Neural-network predictions for possibly hypothetical materials (not simulated directly).

| compound | symmetry | theory | effective mass of a hole (m*h) [m_0] |
|---|---|---|---|
| CsRhO2 | P-1 | ML-r2SCAN+U | 6.2 |